Surrogate-model predictions

According to surrogate r2SCAN+rVV10, TmTl(110) (Pm-3m) on Nb₆C₅(11-1) (C2/m) has a work of separation W_sep of 2.91 J/m².

At the surrogate r2SCAN+rVV10 level, Pmmn Cu3Sn(100) on P21/m HfS3(001) (remark: this method failed a lab check: work of separation) shows a work of separation W_sep of 0.46 J/m².

At the surrogate r2SCAN+rVV10 level, R-3c Zr3O(0001) on C2/m TaTe2(20-1) shows a work of separation W_sep of 1.85 J/m².

At the surrogate r2SCAN+rVV10 level, AlP(100) (F-43m) on Cu₃TaSe₄(100) (P-43m) shows a work of separation W_sep of 0.96 J/m².

According to surrogate r2SCAN+rVV10, PtTe(0001) (R-3m) on MgAu(111) (Pm-3m) has a work of separation W_sep of 1.08 J/m².

At the surrogate r2SCAN+rVV10 level, PtSn(10-11) (P6₃/mmc) on Mg(0001) (P6₃/mmc) shows a work of separation W_sep of 2.42 J/m².

At the surrogate r2SCAN+rVV10 level, Cr₅B₃(101) (I4/mcm) on VRh₃(110) (Pm-3m) shows a work of separation W_sep of 5.42 J/m².

According to surrogate r2SCAN+rVV10, ThN(111) (Fm-3m) on Mo₂C(101) (Pbcn) has a work of separation W_sep of 3.8 J/m².

According to surrogate r2SCAN+rVV10, Ti₄O₅(101) (I4/m) on SrHg(110) (Pm-3m) has a work of separation W_sep of 1.74 J/m².

According to surrogate r2SCAN+rVV10, Zr₅Al₃C(10-11) (P6₃/mcm) on Nd₂O₂Te(103) (I4/mmm) (remark: this method failed a lab check: work of separation) has a work of separation W_sep of 1.71 J/m².

At the surrogate r2SCAN+rVV10 level, C2/c Ta2O5(100) on P42/mnm TiO2(110) shows a work of separation W_sep of 1.02 J/m².

According to surrogate r2SCAN+rVV10, R3m NiS(11-20) on I4/mmm NbGa3(101) has a work of separation W_sep of 1.74 J/m².